crystal & symmetry & theory & phonon cutoff frequency [cm^-1] \\
\hline
Al4Bi2O9 & P21/c & ML-r²SCAN & 935 \\